Estimates, from a fitted model

Columns: ML-estimated highest phonon frequency [cm⁻¹]; ML-estimated formation enthalpy [eV per atom]; ML-estimated volume per atom [Å³ per atom]
AsCBr | 1418 0.54 27.8
BaO6Ru2 | 645 -1.56 14.50
Hg0.6Cd0.4Cr2S4 | 398 -0.81 19.12
Fe0.25Mn0.75Sb5O12 | 818 -1.61 12.83
Mn3S4 | 353 -0.85 18.64
rhombohedral B4Co3O12Sm [No. 155] | 1326 -2.34 9.46
C2Li2Pd | 1950 -0.10 13.61
Se4SiTi | 505 -0.88 23.5
Cd3As1.9Sb0.1 | 216 -0.12 25.6
ClNaO6Zn2 | 1120 -1.09 12.49
Nd0.3Sr1.7C | 472 -0.13 28.5
CuF6Ru | 583 -1.87 12.63
CaIr0.86Pt0.14O3 | 681 -1.90 11.46
Li2MnS4Si | 529 -1.23 19.85
K2NaIn0.99Ce0.01F6 | 529 -3.01 15.66
C2Hf | 1122 -0.48 11.00
LaSr0.61Ba0.39NiO4 | 654 -2.69 13.49
MgSnSb2O6 [P21/c] | 742 -1.91 14.59
Ag2GeSe4Zn | 273 -0.39 24.4
trigonal As6O7 [No. 164] | 767 -1.19 16.91
Ca2O8Zr3 | 718 -3.69 13.31
SnV | 297 -0.17 18.73
Sr2ScBO5 | 1270 -3.39 13.41
K2RuCl6 (dipotassium hexachlororuthenate) | 346 -1.48 25.8